| crystal | symmetry | theory | remark | result |
|---|---|---|---|---|
| Fm-3m K2SnCl6(110) on C2/m MgMoO4(110) | - | ML-r²SCAN+rVV10 with HSE06 band edges | - | valence offset (film less substrate) -0.47 eV |
| Na2Lu4Si8PN17 | P1, No. 1 | ML-r²SCAN | - | static permittivity 12.7 |
| a-Ta81Cu19 (at.%) | - | ML-r²SCAN | a learned potential made the glass | formation energy 0.19 eV/atom |
| Rb2Hg2Te2O | C2/m, No. 12 | ML-HSE06 | - | predicted band gap 1.49 eV |